Calculated results with some random noise added

approximate r2SCAN run on tetragonal SrTiO3, Ta_int^+5 finished: activation energy for migration (in all three dimensions) = 3.22 eV
approximate r2SCAN run on BN, diffusing Si interstitials, q = +2, hexagonal finished: activation energy for migration (within the (0 0 1) plane) = 0.15 eV